ML estimates for possibly hypothetical materials (not first-principles results):

| crystal | space group | functional | predicted band gap [eV] |
|---|---|---|---|
| Bi2AcNa3Se4S2 | C2/m, No. 12 | ML-HSE06 | 2.30 |
| MnTiV4O14 | P-1 | ML-DD-RSH-CAM with spin-orbit coupling | 4.17 |
| MoSb14O24 | P1, No. 1 | ML-HSE06 | 3.37 |
| VZr2Te4 | C2/m, No. 12 | ML-HSE06 | 0.00 |